Output of a DFT surrogate for known or invented materials.

ML-r²SCAN+rVV10 predicts that Immm Na2PtO2(001) on I-42d CuGaS2(110) (remark: this method failed a lab check) has an ideal work of separation (W_sep) of 0.47 J m-2.

ML-r²SCAN+rVV10 predicts that NbC (100) (Fm-3m)/NdCd (100) (Pm-3m) (remark: this method failed a lab check) has an ideal work of separation (W_sep) of 2.30 J m-2.

ML-r²SCAN+rVV10 predicts that SrMg (100) (Pm-3m)/ZnO (0001)A (P63mc) (remark: this method failed a lab check) has an ideal work of separation (W_sep) of 2.88 J m-2.

ML-r²SCAN+rVV10 gives InGaN2 (010) (Pmc21) [wurtzite (10-10)]/MgO (100) (Fm-3m) (remark: this method failed a lab check) an ideal work of separation (W_sep) of 0.88 J m-2.

ML-r²SCAN+rVV10 predicts that P-6m2 MoC(11-20) on Im-3m Fe(100) (remark: this method failed a lab check) has an ideal work of separation (W_sep) of 4.80 J m-2.

ML-r²SCAN+rVV10 predicts that ZnV2O6 (10-1) (C2/m)/Sr3SiO (100) (Pnma) (remark: this method failed a lab check) has an ideal work of separation (W_sep) of 1.60 J m-2.

ML-r²SCAN+rVV10 gives ZnV2O6 (001) (C2/m)/MoS2 (0001) (R3m), fit 2 (remark: this method failed a lab check) an ideal work of separation (W_sep) of 0.32 J m-2.

ML-r²SCAN+rVV10 predicts that Fm-3m Ca(111) on P21/m MoTe2(001) (remark: this method failed a lab check) has an ideal work of separation (W_sep) of 1.44 J m-2.

ML-r²SCAN+rVV10 gives TaTe2 (20-1) (C2/m)/CuScO2 (11-20) (P63/mmc) (remark: this method failed a lab check) an ideal work of separation (W_sep) of 0.52 J m-2.

ML-r²SCAN+rVV10 gives Fm-3m CaF2(111) on R-3m NaScO2(0001) (remark: this method failed a lab check) an ideal work of separation (W_sep) of 0.36 J m-2.

ML-r²SCAN+rVV10 predicts that TaTe4 (100) (P4/mcc)/CaS (100) (Fm-3m) (remark: this method failed a lab check) has an ideal work of separation (W_sep) of 0.29 J m-2.

ML-r²SCAN+rVV10 gives C2/m TaTe2(20-1) on Fm-3m CaO(100), fit 2 (remark: this method failed a lab check) an ideal work of separation (W_sep) of 0.38 J m-2.